Estimated by a model fitted to DFT

{"compound": "monoclinic gallium oxide", "system": "Br_O-V_O pair", "method": "surrogate HSE06", "binding energy of the complex for (Br_O-V_O)⁺ formed from Br_O⁺ + V_O⁰ (> 0 is attractive) [eV]": 0.3}
{"compound": "4H-silicon carbide", "system": "Bi_Si-Niᵢ pair", "method": "estimated HSE06", "binding energy of the complex for (Bi_Si-Niᵢ)⁰ formed from Bi_Si⁰ + Niᵢ⁰ (> 0 is attractive) [eV]": 0.57}
{"compound": "alpha-Al2O3", "space_group": "R-3c", "system": "Te on O's site next to interstitial Na", "method": "ML-predicted HSE06", "binding energy of the complex for (Te_O-Naᵢ)⁺ formed from Te_O⁰ + Naᵢ⁺ (> 0 is attractive) [eV]": 0.35}
{"compound": "monoclinic zirconia", "space_group": "P2₁/c", "system": "Be_Zr-Hf_Zr pair", "method": "ML-predicted HSE06", "binding energy of the complex for (Be_Zr-Hf_Zr)⁰ formed from Be_Zr⁰ + Hf_Zr⁰ (> 0 is attractive) [eV]": 0.09}
{"compound": "zinc-blende SiGe", "space_group": "F-43m", "system": "Cr on Si's site next to Ga on Si's site, an ordered alloy", "method": "estimated HSE06", "binding energy of the complex for (Cr_Si-Ga_Si)⁻ formed from Cr_Si⁰ + Ga_Si⁻ (> 0 is attractive) [eV]": 0.04}
{"compound": "bixbyite indium oxide", "system": "La_In-Zn_In pair", "method": "ML-HSE06", "binding energy of the complex for (La_In-Zn_In)⁻ formed from La_In⁰ + Zn_In⁻ (> 0 is attractive) [eV]": 0.19}
{"compound": "diamond-cubic germanium", "system": "Al_Ge-In_Ge pair", "method": "ML-predicted HSE06", "binding energy of the complex for (Al_Ge-In_Ge)⁰ formed from Al_Ge⁻ + In_Ge⁻ + 2 h⁺ (> 0 is attractive) [eV]": -0.12}
{"compound": "wurtzite gallium nitride", "system": "Br_N-Coᵢ pair", "method": "estimated HSE06", "binding energy of the complex for (Br_N-Coᵢ)⁺ formed from Br_N⁰ + Coᵢ⁺ (> 0 is attractive) [eV]": 0.2}
{"compound": "C-type scandium oxide", "system": "S_O-Zn_Sc pair", "method": "ML-predicted HSE06", "binding energy of the complex for (S_O-Zn_Sc)⁵⁺ formed from S_O⁴⁺ + Zn_Sc⁺ (> 0 is attractive) [eV]": 1.96}
{"compound": "2H-WS2", "space_group": "P63/mmc", "system": "Ge on W's site next to a vacancy of S", "method": "ML-estimated HSE06", "binding energy of the complex for neutral pair from neutral constituents (> 0 is attractive) [eV]": 0.58}
{"compound": "2H-WSe2", "space_group": "P63/mmc", "system": "vacancy of W next to interstitial Fe", "method": "ML-HSE06", "binding energy of the complex for (V_W-Feᵢ)⁺ formed from V_W⁰ + Feᵢ⁺ (> 0 is attractive) [eV]": 1.6}
{"compound": "wurtzite aluminum nitride", "space_group": "P6₃mc", "system": "W_Al-Cᵢ pair", "method": "ML-estimated HSE06", "binding energy of the complex for Fermi energy at mid-gap (> 0 is attractive) [eV]": 2.25}